A fitted model's guesses for real and hypothetical materials

ML-r2SCAN meta-GGA run on Ba6Au3P [P21/c] finished: reflectance (λ = 650 nm) = 42.0 %
ML-r2SCAN meta-GGA run on rhombohedral Sr₁₀Co₂Ge₅C₂ [R3, rhombohedral] finished: DOS effective mass md* of the conduction band = 2.57 m₀